FeHfO3 (P1) / ML-r2SCAN+U and HSE06 / maximum d_33 over all directions 3.8 pC/N